ML estimates for materials that may not exist (not first-principles results).

| crystal | functional | remark | result |
|---|---|---|---|
| R-3m KErTe2(10-14) on Pm-3m BaSnO3(110), fit 2 | ML-r²SCAN+rVV10 with HSE06 band edges | 4f levels left out | barrier height for holes going from KErTe2 to BaSnO3 3.02 eV |
| Sc2O3(100) grown on Sb2Te2Se(0001) | ML-r²SCAN+rVV10 with HSE06 band edges | - | barrier height for holes going from Sc2O3 to Sb2Te2Se -2.72 eV |
| Rb2O(111) grown on TcP3(100) | ML-r²SCAN+rVV10 with HSE06 band edges | - | barrier height for holes going from Rb2O to TcP3 0.05 eV |
| CuBSe2(103) grown on cubic C(111) | ML-r²SCAN+rVV10 with HSE06 band edges | - | barrier height for holes going from CuBSe2 to C 1.00 eV |